# Properties predicted by machine learning (not calculations)

When Sc₅Si₃ in contact with 3C-SiC(110) is calculated with ML-r2SCAN meta-GGA, the γ_int is 1.8 J/m2.